Output of a DFT surrogate (not calculations):

We ran ML-DFT-r2SCAN on crystalline W3TaC4 on amorphous Al2O3 with 2 O/nm² between them (remark: a learned potential made the glass) and found that its unrelaxed W_sep is 2.49 J/m2. We ran ML-DFT-r2SCAN on a crystalline W3Hf/a-HfO2 stack, interfacial oxygen 2 nm⁻² (remark: a learned potential made the glass) and found that its unrelaxed W_sep is 3.54 J/m2. We ran ML-DFT-r2SCAN on an Al3Pd/a-Al2O3 stack (remark: a learned potential made the glass) and found that its unrelaxed W_sep is 1.61 J/m2. We ran ML-DFT-r2SCAN on Al3Cd on amorphous ZrO2 with 2 O/nm² between them (remark: a learned potential made the glass) and found that its unrelaxed W_sep is 2.68 J/m2.